Estimates, from a fitted model

Columns: ML-estimated hardness [GPa]; ML-estimated highest phonon frequency [cm-1]; ML-estimated melting temperature [K]; ML-estimated Debye characteristic temperature [K]
As₂O₃Ti₂: 6.3, 640, 1390, 389
Cu₀.₀₂Ag₀.₀₃As₁.₉Te₂.₉: 1.41, 200, 650, 178
GeHo₂O₄: 7.1, 690, 1840, 355
Ag₆Cd₅: 0.94, 140, 854, 195
SmS2: 3.53, 370, 1866, 315
RbNbPdSe3: 1.71, 290, 1111, 164
Ce₀.₆₁La₀.₃₉: 0.400, 160, 950, 134
Ni5N4: 6.3, 670, 1300, 493
La₀.₅Y₀.₅S (Fm3̄m): 3.02, 300, 2280, 288
Ti3Si2: 14.6, 470, 2410, 592
BaSi₂Yb₂: 3.38, 290, 1549, 216
Fe₀.₉₈Ni₀.₀₂P (Pnma): 8.1, 460, 1525, 647
Al₄Ba₃Ge₂HgSe₁₄: 2.97, 420, 1201, 207
AgRbS₃Zr: 1.71, 340, 1269, 220
InBW: 9.4, 660, 1801, 371
Bi₂Te₃V: 1.16, 190, 956, 155